Approximate values: calculated results with some random noise added.

The metastable trap depth Ec − Et (0/-) obtained with approximate HSE for a vacancy–vacancy defect pair (Va_Ge–Va_Ge) in Ge (remark: v_Ge–v_Ge(0) may not be converged) is 0.6 eV.
What does approximate HSE give for the metastable trap depth Ec − Et (3+/2+) of N on O's site in beta-Ga2O3 (C2/m)? 3.11 eV.
This section concerns a vacancy–fluorine defect pair (Va_Ti–F_O) in antiferrodistortive SrTiO3 (remark: sensitive to the host's soft mode; the perfect host can distort, which the reference lacks; the host may rearrange around F_O–v_Ti(0); F_O–v_Ti can rearrange into a lower defect), whose metastable trap depth Ec − Et (0/-) in approximate HSE is about 1.87 eV.
The metastable trap depth Ec − Et (5+/4+) that approximate HSE assigns to C on O's site next to C on O's site in monoclinic HfO2 (P21/c) (remark: C_O–C_O(+4) has rearranged away from the named sites; a level of C_O–C_O may be missing) is 5.53 eV.
The approximate HSE data give the metastable trap depth Ec − Et (2+/+) for an yttrium–yttrium defect pair (Y_Sn–Y_Sn) in tetragonal SnO as 0.67 eV.
Note on a strontium–germanium defect pair (Sr_Zr–Ge_Zr) in monoclinic ZrO2 (P21/c, monoclinic): metastable trap depth Ec − Et (-/2-) with approximate HSE is 3.36 eV.
The entry for a copper–gallium defect pair (Cu_i–Ga_Al) in α-Al2O3 (remark: the host may rearrange around Ga_Al–Cu_i(-1)) records the approximate HSE metastable trap depth Ec − Et (0/-) as about 1.71 eV.
With exchange and correlation described by approximate HSE, the metastable trap depth Ec − Et (2-/3-) for a vacant hafnium site in ferroelectric orthorhombic HfO2 (remark: v_Hf can rearrange into a lower defect) is about 4.4 eV.
For a system consisting of an oxygen–boron defect pair (O_As–B_Ga) in GaAs, the approximate HSE metastable trap depth Ec − Et (0/-) is about 0.8 eV.
